Learned estimates of DFT results for real and hypothetical materials:

ML-r2SCAN shifted to the HSE06 gap gives La3TaV3SbO17 (P21/c) a birefringence Δn at long wavelengths of 0.06.

ML-r2SCAN+rVV10 gives monoclinic VTeSe (C2/m) an interband ε_2 at 3 eV of 10.